Output of a DFT surrogate (not calculations):

RhCuFe4 (Pmma) by ML-r2SCAN → αs (opaque sample) 36 %
Nb₃Mn₂Si₄ (#62) by ML-r2SCAN → Young modulus 272 GPa
LaHBr₂ (#160) by ML-r2SCAN shifted to the HSE06 gap with spin–orbit coupling → Abbe number (νd) 25
ordered In₂Se₁.₅Te₁.₅ (#109) by ML-r2SCAN+rVV10 → cell volume per atom 35 Å^3/atom